Approximate values from a learned model for known or invented materials:

crystal	space group	functional	result
C₁₃H₁₁Cl₂Si	P1̄, no. 2	ML-HSE06	estimated lowest direct bandgap 3.12 eV
Ba6 N6 O1 Ru2	R3̄, no. 148	ML-r²SCAN	spin polarization ratio at the Fermi energy (absolute value) 94.3 %